# Approximate values from a learned model for materials that may not exist (not first-principles results)

interface between CuGa2 and 4H-SiC(000-1) by ML-r2SCAN meta-GGA -> interface energy 1.37 J/m²
interface between V3Pt and O-terminated diamond(111) by ML-r2SCAN meta-GGA -> interface energy -4.45 J/m²
NiAl on c-BN(110) by ML-r2SCAN meta-GGA -> interface energy 3.83 J/m²
Mo3Os on c-BN(001) by ML-r2SCAN meta-GGA -> interface energy 4.08 J/m²